Machine-learning estimates for known or invented materials

When amorphous Al73Si15Sc12 oxide is calculated with ML-r2SCAN (remark: a learned potential made the glass), the form. energy is -3.16 eV/atom.
We ran ML-r²SCAN+rVV10 with HSE06 band edges on RbLuS2 (10-11) [R-3m] covered by gallium nitride (11-20) [P63mc], fit 2 and found that its valence-band edge of GaN above that of RbLuS2 is -0.28 eV.
When ordered Ti5Ge1.5Si1.5 in P-62m, #189 is calculated with ML-r2SCAN, the estimated band-gap energy is 0.00 eV.
When Cd3Sn on zirconia is calculated with ML-r2SCAN (remark: a learned potential made the glass; this method failed a lab check), the EWF is 4.02 eV.
We ran ML-r2SCAN on crystalline TiN on amorphous Al2O3 with 4.5 O/nm² between them (remark: a learned potential made the glass; this method failed a lab check) and found that its EWF is 5.42 eV.
We ran ML-r2SCAN on Cu14GaSi in Amm2 and found that its plasma frequency ωp is 6.12 eV.
We ran ML-r²SCAN+rVV10 on the Ti2CuS4 homobilayer (remark: this method failed a lab check) and found that its work of separation is 0.388 J/m2.
When amorphous (MgO)0.473(SiO2)0.429(Sc2O3)0.099 is calculated with ML-r2SCAN (remark: a learned potential made the glass), the form. energy is -3.08 eV/atom.
We ran ML-r²SCAN+rVV10 on amorphous Ag32Sb18S50 (at.%) (remark: a learned potential made the glass) and found that its gravimetric density is 5.40 g/cc.
When the nickel disilicide (111)–1L zirconium trisulfide interface is calculated with ML-r²SCAN+rVV10 with HSE06 band edges (remark: this method failed a lab check), the Schottky barrier Φn is 0.12 eV.
We ran ML-r2SCAN on TbCo2As2 in I4/mmm, #139 (remark: 4f levels left out) and found that its estimated band-gap energy is 0.00 eV.
We ran ML-HSE06 + spin-orbit coupling on a gallium arsenide/Ge0.84375Si0.15625 heterostructure on GaAs(110) (remark: this method failed a lab check) and found that its valence-band edge of GaAs above that of Si0.15625Ge0.84375 is -0.49 eV.
We ran ML-r2SCAN on Yb2InGe2 in P4/mbm, #127 and found that its estimated band-gap energy is 0.00 eV.
We ran ML-r²SCAN+U on MnAlIrSe6 in P-31c, #163 (remark: without LO-TO splitting) and found that its highest optical phonon frequency at Γ is 299 1/cm.
We ran ML-r2SCAN on ScIn(AsO4)2 in I-4m2, #119 and found that its estimated band-gap energy is 3.68 eV.
When Mg2HfO4 in P4122 is calculated with ML-r2SCAN, the effective mass of holes is 4.7 m0.
When the point defect v_As^{0} in LuHfAs2 in R-3m, #166 (As-rich regime) is calculated with ML-PBEsol, the formation energy is 3.87 eV.
We ran ML-r2SCAN on Ba3SeO6 in C2/m, #12 and found that its B0 is 100 GPa.
We ran ML-r2SCAN on crystalline ruthenium on silica (remark: a learned potential made the glass) and found that its unrelaxed work of separation is 0.71 J/m2.
When the (110) facet of FrBaScWO6 in F-43m, #216 is calculated with ML-r2SCAN, the E_surf is 0.97 J/m2.
We ran ML-r²SCAN+rVV10 on a praseodymium bromide (10-10) [P63/m]/Mg4Ta2O9 (0001) [P-3c1] stack (remark: this method failed a lab check) and found that its work of separation is 0.29 J/m2.
When R-3m HgIn(11-20) on F-43m GaP(110), fit 2 is calculated with ML-r²SCAN+rVV10 (remark: this method failed a lab check), the work of separation is 0.87 J/m2.
We ran ML-r²SCAN+rVV10 on amorphous (GeO2)0.6(SiO2)0.4 (remark: a learned potential made the glass) and found that its energy of formation from the elements is -2.22 eV/atom.
We ran ML-HSE06 on amorphous Si24Sb76 (at.%) (remark: a learned potential made the glass) and found that its estimated electronic band gap ignoring tail states is 1.36 eV.
We ran ML-HSE06 on Cu2MgO4 in I-42m, #121 and found that its estimated band-gap energy is 1.97 eV.
We ran ML-r²SCAN+rVV10 on amorphous (In2O3)0.355(SiO2)0.387(La2O3)0.153(Ta2O5)0.105 (remark: a learned potential made the glass) and found that its Young's modulus E is 88 GPa.
We ran ML-r2SCAN on the (001) facet of TiO(CrO4) in Pnma, #62 and found that its E_surf is 0.38 J/m2.
We ran ML-r2SCAN on CdZrSi2O7 in C2 (remark: without LO-TO splitting) and found that its highest optical phonon frequency at Γ is 1049 1/cm.
We ran ML-r2SCAN on Sr3Ca3Y5Ga8 in Immm and found that its estimated band-gap energy is 0.00 eV.
When Pm-3m ThRh3(100) on Cmcm Sr2Ta2O7(010) is calculated with ML-r²SCAN+rVV10 with HSE06 band edges (remark: this method failed a lab check), the Schottky barrier Φn is 0.05 eV.
When Cu2Sc2O5 in C2/m, #12 is calculated with ML-r2SCAN, the estimated band-gap energy is 0.90 eV.
We ran ML-r2SCAN on La3CuSiSe7 in P63, #173 and found that its effective mass of holes is 1.42 m0.